Formula  Method  Remark  Estimated gap without tail states [eV]
amorphous Sb25Si14Te8Se53  ML-r²SCAN+D3  a learned potential made the glass  1.68